Compound & Space group & Case & Theory & Remark & Result \\
\hline
hexagonal Zr$_3$Co$_2$AuGa$_3$ & P-62m, #189 & - & ML-DFT (r2SCAN) & - & bulk modulus 144 GPa \\
orthorhombic ScAsO$_3$ & Pnma, #62 & temperature: 300 & ML-r²SCAN+rVV10 & - & mean lattice thermal conductivity with one isotope of each element at 300 K by the Boltzmann equation in r2SCAN 7 W/(m K) \\
hexagonal ScB$_2$(0001) deposited on tetragonal Sm$_2$O$_2$Te(103) & - & - & ML-r²SCAN+rVV10 with HSE06 band edges & this method failed a lab check; 4f levels left out & electron barrier 0.4 eV \\
trigonal ZrS$_2$ (zirconium disulphide) & P-3m1, #164 & Nb substituting for Zr (Nb$_\text{Zr}$) & ML-hybrid DFT (HSE06) & further charges may be stable & transition level above valence band (+1/0) 1.0 eV \\